Machine-learning estimates (not simulated directly)

ML-HSE06 hybrid DFT run on Ag8F36Fe6K4Mn3 in No. 2 finished: electronic dielectric constant = 2.63
ML-HSE06 hybrid DFT run on MgO8Ta2Zr in No. 15 finished: electronic dielectric constant = 4.14
ML-r2SCAN meta-GGA run on FrCaAsO4 in P21/m finished: electronic dielectric constant = 2.79
ML-r2SCAN meta-GGA run on Be3Hf3O12Sc2 in No. 230 finished: electronic dielectric constant = 4.15
ML-r²SCAN+U+rVV10 and HSE06 run on Br4Fr2Mn in No. 139 finished: electronic dielectric constant = 3.08
ML-HSE06 hybrid DFT run on CaFe2(P2O7)2 in P-1 finished: electronic dielectric constant = 3.03
ML-HSE06 hybrid DFT run on LaO5SiY in No. 144 finished: electronic dielectric constant = 3.40
ML-HSE06 hybrid DFT run on SrY2Se4 in I-42d finished: electronic dielectric constant = 7.18
ML-HSE06 hybrid DFT run on alpha-lanthanum metaborate finished: electronic dielectric constant = 3.02
ML-HSE06 hybrid DFT run on K6Se4Sr in No. 186 finished: electronic dielectric constant = 3.27
ML-r2SCAN meta-GGA run on Ga4O15Ra6Y2 in No. 9 finished: electronic dielectric constant = 3.81
ML-r2SCAN meta-GGA run on CsErO2 in P63/mmc finished: electronic dielectric constant = 3.88
ML-HSEsol run on Rb2Eu4TeF8 in I4/m finished: electronic dielectric constant = 2.96
ML-r2SCAN meta-GGA run on AgPb3S4Tl in No. 26 finished: ε_∞ (r2SCAN) = 11.0
ML-HSE06 hybrid DFT run on Ra2ZrSnO6 in P21/c finished: electronic dielectric constant = 4.17
ML-HSE06 hybrid DFT run on Br7ClCs4O4W2 in No. 14 finished: electronic dielectric constant = 3.06
ML-HSE06 hybrid DFT run on Ra2AlTeRuO8 in Fm-3m finished: electronic dielectric constant = 5.16
ML-r2SCAN meta-GGA run on AgAs3O8 in No. 11 finished: ε_∞ (r2SCAN) = 3.85
ML-HSE06, on the structure from r²SCAN+U run on ScZn4BiW3O14 in Pbca finished: electronic dielectric constant = 5.25
ML-r2SCAN meta-GGA run on Al3BN2O3 in No. 19 finished: electronic dielectric constant = 3.15
ML-r2SCAN meta-GGA run on GaKTe2 in No. 140 finished: ε_∞ (r2SCAN) = 6.75
ML-r2SCAN meta-GGA run on AgSiP in C2 finished: electronic dielectric constant = 15.8
ML-HSE06 hybrid DFT run on Al5GdO13V2 in No. 14 finished: electronic dielectric constant = 3.80
ML-r²SCAN+U and HSE06 run on Mn2O9Sr3Ti in No. 194 finished: electronic dielectric constant = 5.66